Machine-learning estimates, not calculations

With estimated HSE06, we obtain for calcium on the hafnium site next to lutetium in place of one hafnium atom in ferroelectric orthorhombic HfO2 a stabilization energy of the pair in Ca_Hf(0) + Lu_Hf(+1) → Ca_Hf–Lu_Hf(+1) of 0.82 eV.

With surrogate HSE06, we obtain for an interstitial C atom directly beside the Cr_i defect in 4H-SiC (remark: shallow levels aren't counted) a E(+1/0) − E_VBM of 1.63 eV.